Estimates for ideal, clean interfaces

formula; theory; remark; interfacial work of separation [J m-2]
R-3 CaSnO3(0001) on R-3m Cs2O(0001); estimated r2SCAN+rVV10; -; 0.4
Bi2Ru2O7(100) [Fd-3m] on a Co2Si(001) [Pnma] substrate; estimated r2SCAN+rVV10; -; 2.2
Nb2O5(100) [C2/c] on a Rb2PtS2(011) [Immm] substrate; estimated r2SCAN+rVV10; -; 0.6
SrCaGe(100) [Pnma] on a SrMg2Sb2(10-11) [P-3m1] substrate; estimated r2SCAN+rVV10; -; 0.9
Ca(001) on GaN(11−20) (wurtzite structure); estimated r2SCAN+rVV10; this method failed its lab check; 2
LaB6(111) [Pm-3m] on a Zr3AlN(001) [Cmcm] substrate; estimated r2SCAN+rVV10; -; 2.2
YSi2(001) [I41/amd] on a TbMg(110) [Pm-3m] substrate; estimated r2SCAN+rVV10; -; 2.2
CoGe(001) [C2/m] on a Mg2Ge(110) [Fm-3m] substrate; estimated r2SCAN+rVV10; this method failed a lab check: work of separation; 2.2